Estimates, from a fitted model

For each compound: ML-estimated low-frequency dielectric constant; ML-estimated room-temperature thermal conductivity [W/m·K]; ML-estimated band gap [eV]
rubidium potassium dysprosium oxide Rb0.99K0.01DyO2 | 13 3.14 5.3
titanium erbium niobium oxide TiErNbO6 | 26 2.16 3.6
cerium dysprosium oxide CeDyO3 (Pnma, No. 62) | 22 2.58 2.9
SrSnSiO5 | 15 3.00 5.1
CePr2SnBrO7 | 17 2.21 2.7
cobalt scandium sulfide CoSc2S4 | 14 3.16 1.6
cesium strontium vanadium sulfide Cs2SrV4S12 | 10 0.76 1.3
RbMgP3O9 | 5.9 1.89 7.7
N3O | 3.4 2.79 4.2
BaCu2Si3O9 | 7.5 2.93 3.1
dysprosium zirconium tantalum oxide DyZrTaO6 | 25 2.57 4.4
GdNbO6Ti | 31 2.37 3.8
barium magnesium zirconium sulfide Ba0.9Mg0.1ZrS3 | 66 1.27 1.9
Ca2B5ClS9 | 10 2.31 3.3
BiSb0.9P0.1O4 (C2/c) | 22 2.59 3.2
PbZr0.14Ti0.86O3 | 120 1.82 3.7
Ba3LaV3O12 | 12 1.75 3.4
GdIWO4 | 12 2.02 2.6
Na3EuP2O8 | 9 3.11 3.3
rubidium lutetium cobalt oxide RbLuCo6O8 | 12 2.98 2.2
Ga3(BiN3)4 | 25 5.5 1.6
Sr7Hf2O16N2 | 17 1.24 3.7
cesium nitride Cs3N (P6/mmm, No. 191) | 11 0.76 1.0
Ca0.6Sr0.4WO4 | 10 2.88 4.7
CaIn2H2N2O8 | 9 1.57 3.6
Ba1.9Sr0.1YbNbCe0.018O6.036 | 35 2.83 3.9
LuNb0.92Ta0.08Cu0.007V0.006O4.022 | 18 2.58 4.6
lead zirconium titanium oxide PbZr0.18Ti0.82O3 | 120 1.69 3.8
calcium iron lanthanum oxide Ca4FeLa3O10 | 24 2.18 3.0
Ba2Cu(BrO)2 | 9 2.49 2.0
K2BeSiO4 (Pc, No. 7) | 7.2 2.87 6.8
scandium gallium sulfide ScGaS3 | 11 3.30 2.6